Estimates from a network trained on simulations for possibly hypothetical materials (not first-principles results):

With ML-r2SCAN+rVV10 with HSE06 band edges, we obtain for I4/mmm In(110) on Pbam PbZrO3(001) (remark: this method failed a lab check) an n-type SBH of 0.78 eV.
Calculations on the Fm$\bar{3}$m Ir$_2$P(100)/P$\bar{3}$m1 Ge$_2$As$_2$Te$_5$(0001) interface with ML-r2SCAN+rVV10 with HSE06 band edges (remark: this method failed a lab check) yield an n-type SBH of 0.09 eV.
Calculations on Fm-3m Cu(111) on R3m CdTiO3(11-20) with ML-r2SCAN+rVV10 with HSE06 band edges (remark: this method failed a lab check) yield an n-type SBH of 0.73 eV.
Calculations on the Pnma Ni$_2$Si(100)/Fm$\bar{3}$m YN(100) interface with ML-r2SCAN+rVV10 with HSE06 band edges (remark: this method failed a lab check) yield an n-type SBH of -0.06 eV.
With ML-r2SCAN+rVV10 with HSE06 band edges, we obtain for the Fm$\bar{3}$m Ni(100)/R$\bar{3}$m Bi$_2$Te$_3$(0001) interface (remark: this method failed a lab check) an n-type SBH of -0.66 eV.
Calculations on the Im$\bar{3}$m Cr(110)/R$\bar{3}$m YOF(0001) interface with ML-r2SCAN+rVV10 with HSE06 band edges (remark: this method failed a lab check) yield an n-type SBH of 2.14 eV.
Calculations on the Cmcm CaAg(111)/Fm$\bar{3}$m MgO(100) interface, fit 2 with ML-r2SCAN+rVV10 with HSE06 band edges (remark: this method failed a lab check) yield an n-type SBH of 2.40 eV.
With ML-r2SCAN+rVV10 with HSE06 band edges, we obtain for the P6$_3$/mmc Ti$_3$SiC$_2$(0001)/Fm$\bar{3}$m LiF(100) interface, fit 2 (remark: this method failed a lab check) an n-type SBH of 4.52 eV.
With ML-r2SCAN+rVV10 with HSE06 band edges, we obtain for I41md TaP(103) on Pcca BiGaO3(100), fit 3 (remark: this method failed a lab check) an n-type SBH of 0.42 eV.
With ML-r2SCAN+rVV10 with HSE06 band edges, we obtain for the I4$_1$/amd Mo$_2$N(001)/Cm AlGa$_3$N$_4$(010) [wurtzite (11-20)] interface (remark: this method failed a lab check) an n-type SBH of 1.33 eV.
With ML-r2SCAN+rVV10 with HSE06 band edges, we obtain for the P4$_2$/n Hf$_3$Ge(110)/Pnma YAlO$_3$(110) interface, fit 3 (remark: this method failed a lab check) an n-type SBH of 2.58 eV.
Calculations on the Fm$\bar{3}$m TbAs(100)/P4/nmm LaCuOSe(101) interface with ML-r2SCAN+rVV10 with HSE06 band edges (remark: this method failed a lab check; 4f levels left out) yield an n-type SBH of 1.57 eV.
Calculations on the Pm$\bar{3}$m TiIr$_3$(100)/Cmce BaB$_2$Se$_6$(001) interface with ML-r2SCAN+rVV10 with HSE06 band edges (remark: this method failed a lab check) yield an n-type SBH of 1.44 eV.
Calculations on the I4/mmm Gd$_2$BiO$_2$(103)/I4/mcm KInTe$_2$(100) interface with ML-r2SCAN+rVV10 with HSE06 band edges (remark: this method failed a lab check; 4f levels left out) yield an n-type SBH of 0.09 eV.
With ML-r2SCAN+rVV10 with HSE06 band edges, we obtain for the Pm$\bar{3}$m Pd$_3$Sn(111)/R$\bar{3}$ La$_4$Ti$_3$O$_{12}$(0001) interface (remark: this method failed a lab check) an n-type SBH of 1.45 eV.
Calculations on the Pm$\bar{3}$m ThTe(110)/R$\bar{3}$m RbNdSe$_2$(10$\bar{1}$4) interface with ML-r2SCAN+rVV10 with HSE06 band edges (remark: this method failed a lab check; 4f levels left out) yield an n-type SBH of 0.20 eV.